{"formula": "TiMnB4", "sg": "Pbam", "xc": "ML-r2SCAN meta-GGA", "heat of formation [eV per atom]": -0.64}
{"formula": "Mo2Se5", "sg": "P3", "case": "(10-13) surface", "xc": "ML-r2SCAN+rVV10", "ionisation energy [eV]": 5.27}
{"formula": "YPt2 on ZnS(001)", "xc": "ML-r2SCAN meta-GGA", "interface energy per unit area [J/m²]": -0.09}
{"formula": "bilayer LuBr(OH)2 (group 62)", "xc": "ML-r2SCAN+rVV10", "remark": "this method failed a lab check", "energy per unit area required to separate the layers [J/m²]": 0.747}